- ordered MgTe₀.₆Se₀.₄ (I4̄m2), neutral magnesium monovacancy (VMg), magnesium chemical potential at its upper limit: ML-r²SCAN defect formation energy 4.30 eV
- SrCaAuBi (F4̄3m): ML-r2SCAN+rVV10 shear modulus 22.0 GPa
- Nd(NO₃)(OH)₂ (P2₁), (101̄) surface plane: ML-r2SCAN+rVV10 surface energy 0.58 J/m²
- Al₂Hf₂O₇ (Fd3̄m), (211) surface plane: ML-r²SCAN ionization potential 6.34 eV
- Hf₇SiO₁₆ (Immm), interstitial oxygen (Oᵢ): an ML model of the study of a defect (r2SCAN, against HSE06's band edges) (remark: further charges may be stable) defect's formation energy in mid-gap, under the growth that favours it 0.66 eV
- TiN(001)/BN(0001) (layered boron nitride type): ML-r2SCAN+rVV10 with HSE06 band edges electron barrier 1.50 eV
- BeAlAsSe (R3m), aluminum monovacancy (VAl): ML-r2SCAN+rVV10 with HSE06 band edges (remark: further charges may be stable) transition level above valence band (+1/0) 0.57 eV
- Ti₇VN₈ (Fm3̄m), neutral titanium monovacancy (v_Ti), titanium chemical potential at its upper limit: ML-r²SCAN defect formation energy 2.99 eV
- HfCoB₄ (Cmmm): ML-r²SCAN energy of formation -0.57 eV per atom
- Mg₃SbP (P3m1): ML-r2SCAN+rVV10 shear modulus 23.7 GPa
- MgAl₂Se₄(0001) (R3̄m) covered by ZrSiSe(001) (P4/nmm): ML-r2SCAN+rVV10 with HSE06 band edges (remark: this method failed a lab check) electron barrier 1.38 eV
- AuSiTe₃ (P3̄1m): ML-r2SCAN+D4 predicted band gap 0.00 eV
- Cu₃Bi₃AsO₁₂ (R3̄): ML-r²SCAN plasma frequency 1.20 eV
- Ag₂GeS₃ (Cc): ML-r2SCAN+rVV10 shear modulus 13.5 GPa
- LaGa₃O₆ (C2/c): ML-r²SCAN mean lattice thermal conductivity with one isotope of each element at 300 K by the Boltzmann equation in r2SCAN 3.9 W/(m K)
- amorphous Ta0.8Ti0.2O2.4 on 4H-SiC: ML-r2SCAN with hybrid band edges (remark: a learned potential made the glass; this method failed a lab check) electron barrier 0.19 eV
- Ti₂Ru₃As₂ (R3m): ML-r²SCAN hole mass 0.48 m_e
- BaB₂O₄ (P2₁/c): ML-r²SCAN static permittivity 9.6
- glassy (Ga₂O₃)₀.₆₄₄(Sc₂O₃)₀.₁₈₃(B₂O₃)₀.₀₉₆(ZrO₂)₀.₀₇₇: ML-r2SCAN+rVV10 (remark: a learned potential made the glass) density 4.69 g/cm³
- Cd₂Si₁₆O₃₃ (Pmmn): ML-r2SCAN+rVV10 shear modulus 31.8 GPa
- Ta₃TeI₃Cl₄ (P3m1): ML-r2SCAN+rVV10 mean electron mass 2.40 electron masses
- Ti₉In₄C₆ (P3̄m1), In_Ti + Ti_In antisite pair, charge: 0: ML-r²SCAN energy to exchange two nearby atoms 4.00 eV
- Sr₂LaReO₆ (P1̄): ML-r²SCAN mean electron mass 1.68 electron masses
- TmIr₇ (Fm3̄m), (111) surface plane: ML-BEEF-vdW, on RPBE's structures adsorption energy of OH by BEEF-vdW -0.35 eV
- monolayer ZrNCl on TaN(100): ML-r2SCAN+rVV10 with HSE06 band edges (remark: this method failed a lab check) electron barrier -0.20 eV
- MgZrTaAl₇Ir₂ (Fm3̄m): ML-r²SCAN energy of formation -0.62 eV per atom
- SrAu₂O₄ (I4₁/a), substitutional nitrogen impurity at the oxygen site (NO): ML-r2SCAN with HSE06 band edges (remark: further charges may be stable) transition level above valence band (+1/0) 0.44 eV
- Ge₄Se₉ (Pca2₁), substitutional bromine impurity at the selenium site (BrSe): ML-r2SCAN+rVV10 with HSE06 band edges (remark: further charges may be stable) transition level above valence band (0/-1) 1.27 eV
- glassy W₀.₇₉Si₀.₂₁O₁.₁₁₆N₁.₁₁₆: ML-r2SCAN with HSE06's shift (remark: a learned potential made the glass; this method failed a lab check) predicted Tauc gap 3.01 eV
- Ti₁₁SiSn₆ (C2/m), (010) surface plane: an ML model of the study of adsorption in HSE06+D4 (starting from r2SCAN+rVV10's structures) adsorption energy of CO by HSE06+D4 -3.25 eV
- AlSiSe3 (P-31m): ML-r2SCAN+rVV10 shear modulus 22.0 GPa
- HgSb₂ (P3̄m1), (011̄2) surface plane: ML-r²SCAN surface energy 0.26 J/m²